Compound  Symmetry  Case  Theory  Remark  Result
O₉S₃  R3m, no. 160  -  ML-r²SCAN  -  effective hole mass 8 m0
In₂S₃TeZn (001)  P2/m, no. 10  from the bulk band edges  ML-HSE  -  VBM depth below vacuum 6.3 eV
Si₀.₄₃Al₀.₃₆B₀.₂₁OxNy glass (N/(N+O) = 0.47)  -  -  ML-r2SCAN+rVV10  a learned potential made the glass  mass density (ρ) 2.8 g/cm3
Ge₁₇Se₅₉Si₂₄ glass  -  -  ML-r2SCAN+D3  a learned potential made the glass  formation energy per atom (ΔE_f) -0.3 eV/atom
CuGePS  R3m  Sn on P's site  ML-r2SCAN+rVV10 with HSE06 band edges  further charges may be stable  trap level E_t − E_v (+/0) 0.0 eV
glassy B₂₇Co₆₁W₆Zr₆  -  -  ML-r²SCAN  a learned potential made the glass  formation energy per atom (E_form) 0.0 eV/atom
Si₀.₅₉B₀.₄₁OxNy glass (N/(N+O) = 0.45)  -  -  ML-r2SCAN+rVV10  a learned potential made the glass  tensile modulus 108 GPa
In₃Mg₄S₁₆Y₅  P2, no. 3  Mg-on-In antisite defect  an ML model of the study of a defect (r2SCAN+rVV10, against HSE06's band edges)  further charges may be stable  E_form (mid-gap Fermi level, growth conditions favoring the defect) 0.2 eV
L12 NbIr₃ (100)/tetragonal ScVO₄ (110) stack  -  -  ML-r2SCAN+rVV10  this method failed a lab check  interface separation energy 2.2 J/m^2
In₀.₄₃₇₅Ga₀.₅₆₂₅As₀.₅₆₂₅P₀.₄₃₇₅/Ga₀.₃₇₅Al₀.₆₂₅As heterojunction, pseudomorphic on GaAs(001)  -  -  ML-HSE06+SOC  this method failed a lab check  conduction band offset ΔE_c (positive if lower in the first layer) 0.4 eV
C₁₀H₈MnO₆  C2/c, no. 15  -  ML-r2SCAN, quasi-harmonic to first order  -  r2SCAN-calculated average linear thermal expansivity at T = 300 K 15 ppm/°C
Ag₃Al₃Zn  R3m, no. 160  -  ML-r²SCAN  -  ΔE_f 0.0 eV/atom
amorphous Ge18As12Se62Te8  -  -  ML-r2SCAN with HSE06's shift  a learned potential made the glass; this method failed a lab check  predicted E_Tauc 1.6 eV
CaHoTiNbO7  Imma  -  ML-r²SCAN  4f levels left out  predicted VBM–CBM gap 2.9 eV
amorphous Te82Ti18 oxide  -  -  ML-r2SCAN with HSE06's shift  a learned potential made the glass; this method failed a lab check  predicted E_Tauc 3.5 eV
Zn₀.₄₉W₀.₃Ga₀.₂₁O₁.₇₀₅ glass  -  -  ML-r2SCAN+rVV10  a learned potential made the glass  tensile modulus 60 GPa